Output of a DFT surrogate for materials that may not exist (not simulated directly)

ML-r²SCAN+U run on CsMnSb2O7 (P-1) finished: hole effective mass mh* = 10.1 m₀
ML-r²SCAN+rVV10 run on B1 F5 Mg1 (C2/c) finished: hole effective mass mh* = 10.1 m₀
ML-r²SCAN+rVV10 run on TeH4C5SN2O3 (P-1) finished: hole effective mass mh* = 2.65 m₀
ML-r²SCAN+rVV10 run on Cs7 K1 Se7 Te1 Ti2 (P2₁/c) finished: hole effective mass mh* = 9.9 m₀